Values estimated by a neural network:

Within ML-r²SCAN, Hf$_{3}$Mg$_{8}$Sc$_{15}$In$_{4}$ intermetallic (space group P2$_{1}$/m, No. 11) is found to have a G of 35.8 GPa.
BaTa$_{12}$Al intermetallic (space group Fm$\bar{3}$c, No. 226) was studied in ML-r²SCAN, where its G equals 44.7 GPa.
SrCoCaFeO$_{6}$ (space group Pc, No. 7) was studied in ML-r2SCAN+U, where its G equals 83 GPa.
Within ML-r2SCAN+rVV10, Ta6Nb (space group R-3) is found to have a G of 63 GPa.
Mn$_{8}$Ni intermetallic (space group I4/mmm, No. 139) was studied in ML-r²SCAN, where its G equals 56 GPa.
Within ML-r²SCAN, PdPtZnGa intermetallic (space group R3m, No. 160) is found to have a G of 32.9 GPa.
Zr4AsTe2 (space group I4/mcm) was studied in ML-r²SCAN, where its G equals 48.8 GPa.
ScGaO$_{3}$ (scandium gallium oxide) (space group P$\bar{1}$, No. 2) was studied in ML-r²SCAN, where its G equals 60 GPa.